At the ML-r²SCAN with HSE06's shift level, amorphous Te74Ta11Bi8La7 oxide (remark: a learned potential made the glass; this method failed a lab check) shows a predicted Tauc gap of 3.67 eV.
According to ML-r²SCAN with HSE06's shift, amorphous Sb22Al9Te47S22 (remark: a learned potential made the glass; this method failed a lab check) has a predicted Tauc gap of 0.80 eV.
According to ML-r²SCAN with HSE06's shift, a-YNbOx (Y:Nb = 56:44) (remark: a learned potential made the glass; this method failed a lab check) has a predicted Tauc gap of 4.53 eV.
According to ML-r²SCAN with HSE06's shift, amorphous Al79Ti21 oxide (remark: a learned potential made the glass; this method failed a lab check) has a predicted Tauc gap of 4.35 eV.
At the ML-r²SCAN with HSE06's shift level, a-TiNbZrBaOx (Ti:Nb:Zr:Ba = 42:25:20:13) (remark: a learned potential made the glass; this method failed a lab check) shows a predicted Tauc gap of 4.26 eV.
According to ML-r²SCAN with HSE06's shift, amorphous hafnium silicon tellurium oxide (Si/(Hf+Si+Te) = 0.31, Te/(Hf+Si+Te) = 0.11) (remark: a learned potential made the glass; this method failed a lab check) has a predicted Tauc gap of 4.78 eV.
At the ML-r²SCAN with HSE06's shift level, amorphous Si55Ti23La22 oxide (remark: a learned potential made the glass; this method failed a lab check) shows a predicted Tauc gap of 4.60 eV.
According to ML-r²SCAN with HSE06's shift, a-Zr–Sn–Te–S (35 at.% Zr, 12 at.% Sn, 43 at.% Te and 10 at.% S) (remark: a learned potential made the glass; this method failed a lab check) has a predicted Tauc gap of 1.38 eV.
At the ML-r²SCAN with HSE06's shift level, a-Hf-Y-O-N (cation ratio Hf:Y = 67:33, N/(N+O) = 0.5) (remark: a learned potential made the glass; this method failed a lab check) shows a predicted Tauc gap of 3.23 eV.
According to ML-r²SCAN with HSE06's shift, a-InWBaGeOx (In:W:Ba:Ge = 53:21:19:7) (remark: a learned potential made the glass; this method failed a lab check) has a predicted Tauc gap of 3.71 eV.
According to ML-r²SCAN with HSE06's shift, a-HfInYAlOx (Hf:In:Y:Al = 66:18:9:7) (remark: a learned potential made the glass; this method failed a lab check) has a predicted Tauc gap of 4.76 eV.
At the ML-r²SCAN with HSE06's shift level, a-Al-Hf-Ca-Lu-O-N (cation ratio Al:Hf:Ca:Lu = 76:17:4:3, N/(N+O) = 0.54) (remark: a learned potential made the glass; this method failed a lab check) shows a predicted Tauc gap of 3.97 eV.